a-Y0.39Al0.22Lu0.22Ti0.17O1.585 by ML-r²SCAN+rVV10 (remark: a learned potential made the glass) → density 5.6 g/cm^3
a-SiYMgOxNy (Si:Y:Mg = 71:21:8, O:N = 58:42) by ML-r²SCAN+rVV10 (remark: a learned potential made the glass) → density 3.4 g/cm^3
amorphous N37Mo37W15Mg11 by ML-r2SCAN (remark: a learned potential made the glass) → density 9.1 g/cm^3
a-Zr0.51La0.26Hf0.15Si0.08O1.87 by ML-r²SCAN+rVV10 (remark: a learned potential made the glass) → density 6.1 g/cm^3
a-Ta0.63Si0.14Ba0.12La0.11O2.14 by ML-r²SCAN+rVV10 (remark: a learned potential made the glass) → density 6.7 g/cm^3
amorphous Ta78N22 by ML-r2SCAN (remark: a learned potential made the glass) → density 15.4 g/cm^3
a-HfLiOxNy (Hf:Li = 86:14, O:N = 55:45) by ML-r²SCAN+rVV10 (remark: a learned potential made the glass) → density 9.5 g/cm^3
amorphous Hf57Si23Y20 oxynitride with 16% N by ML-r²SCAN+rVV10 (remark: a learned potential made the glass) → density 7.2 g/cm^3